single-layer MoS2/Cu(100) interface | ML-r²SCAN+rVV10 with HSE06 band edges (remark: this method failed a lab check) | ΦBn: 0.6 eV